ML estimates for possibly hypothetical materials (not first-principles results):

[ML-r2SCAN on a learned potential's paths] Pd3Rh4Al (space group P4/mmm, No. 123), Rh diffusing interstitially, path: the easiest: migration barrier = 0.50 eV
[ML-r2SCAN+rVV10] graphite/1L-MoTe2: unrelaxed work of separation = 0.33 J/m²
[ML-r2SCAN meta-GGA] KTb2AgS4 (space group Cmcm, No. 63): static dielectric constant = 14.9
[ML-r2SCAN meta-GGA] amorphous Al2O3–SiO2–La2O3 (73.2 mol% Al2O3, 21.4 mol% SiO2, 5.4 mol% La2O3) (remark: a learned potential made the glass): static dielectric constant = 9.0
[ML-r2SCAN+D3] amorphous Ge10Si13Se77 (at.%) (remark: a learned potential made the glass): formation energy = -0.19 eV/atom
[ML-HSE06 hybrid DFT] Ca6SnO8 (space group Fm-3m, No. 225), interstitial Sn (remark: further charges may be stable): transition level above valence band (+1/0) = 3.92 eV
[ML-r2SCAN+rVV10] C18H10CuN4O4 (space group P-3m1, No. 164): estimated band gap = 1.42 eV
[ML-r2SCAN+rVV10] In2Bi2SbO5F7 (space group Pbcm, No. 57): hole mass = 2.17 m_e